# Values estimated by a neural network

Ga$_{0.3125}$Al$_{0.6875}$Sb/CdS interface on a (001) InP substrate
functional: ML-HSE06 with spin–orbit coupling
remark: this method failed a lab check
E$_c$(CdS) - E$_c$(Al$_{0.6875}$Ga$_{0.3125}$Sb): -0.93 eV

AlAs/Ge$_{0.96875}$Si$_{0.03125}$ interface on a (110) Si$_{0.03125}$Ge$_{0.96875}$ substrate
functional: ML-HSE06 with spin–orbit coupling
remark: this method failed a lab check
E$_c$(Si$_{0.03125}$Ge$_{0.96875}$) - E$_c$(AlAs): 0.02 eV